Estimates, from a fitted model

# ML-estimated high-frequency dielectric constant; ML-estimated volume per atom V₀ [Å³ per atom]
Cu3F8Tl2 3.05 14.81
gallium monoxide 3.95 14.67
In0.96Ga0.04As 12.2 27.7
Br2KNa 2.48 31.3
BTe0.1S0.9 6.2 15.53
Nb2Tl4O11 5.9 12.96
Cs3F7Zn2 2.20 18.67
Te0.96S0.04 24.0 33.6